Values estimated by a neural network for possibly hypothetical materials (not calculations).

- ZnGa5SbTeS6 [R3m]: ML-r2SCAN+rVV10 mean phonon frequency 199 cm-1
- K3Na4Li2B3N6 [P-1], calculated at 300 K: ML-r2SCAN meta-GGA median speed (heat carriers) 2.65 km/s
- Mg2ScTaO6 [P1]: ML-HSE06 hybrid DFT refractive index 1.94
- BaSn2As2 [P42mc]: ML-r2SCAN+rVV10 and r2SCAN electron Frohlich coupling 0.43
- ZnFe2Ge9 [P-4]: ML-r2SCAN meta-GGA daylight through a 10 nm film 14.7 %
- ScIrCo2 intermetallic [P4/mmm]: ML-r2SCAN meta-GGA elastic constant (C33) 209 GPa
- calcium lanthanum cobalt oxide CaLa3Co2O8 [Cm]: ML-r2SCAN+U hole density of states mass 2.39 m_e
- YFePd [P63/mmc]: ML-r2SCAN meta-GGA elastic constant (C13) 68 GPa